an ML model of a dielectric-dependent hybrid + spin-orbit coupling gives Sr0.5Pb0.5SnO3/NaTaO3 on PbTiO3(001) (remark: this method failed a lab check) an Ev(first layer) - Ev(second layer) of 0.84 eV.
an ML model of a dielectric-dependent hybrid + spin-orbit coupling gives the β-AlxIn1−xGaO3 (x = 0.75)–β-AlGaO3 heterointerface, strained to β-Al0.5Ga1.5O3 (−201) (remark: this method failed a lab check) an Ev(first layer) - Ev(second layer) of 0.29 eV.
an ML model of a dielectric-dependent hybrid + spin-orbit coupling predicts that the β-(AlxIn1−x)2O3 (x = 0.75)–β-Al1.25In0.25Ga0.5O3 heterointerface, strained to β-Ga2O3 (001) (remark: this method failed a lab check) has an Ev(first layer) - Ev(second layer) of -0.05 eV.
an ML model of a dielectric-dependent hybrid + spin-orbit coupling predicts that the KTaO3–Y0.5Bi0.5Al0.25Sc0.75O3 heterointerface, strained to LSAT (001) (remark: this method failed a lab check) has an Ev(first layer) - Ev(second layer) of -1.32 eV.